{"compound": "Mg2O15V5", "space_group": "No. 63", "system": "calculated at 300 K", "method": "ML-r2SCAN+U", "lattice thermal conductivity κ_pure of isotopically pure material [W/(m K)]": 2.28}
{"compound": "Al3LaO7Sr", "space_group": "No. 35", "system": "calculated at 300 K", "method": "ML-r2SCAN meta-GGA", "lattice thermal conductivity κ_pure of isotopically pure material [W/(m K)]": 3.11}
{"compound": "Cs5Sr2As5Pb3Se15", "space_group": "P213", "system": "at 300 K", "method": "ML-r2SCAN+rVV10", "lattice thermal conductivity κ_pure of isotopically pure material [W/(m K)]": 0.240}
{"compound": "BeBr2", "space_group": "Ibam", "system": "at 300 K", "method": "ML-r2SCAN+rVV10", "lattice thermal conductivity κ_pure of isotopically pure material [W/(m K)]": 2.53}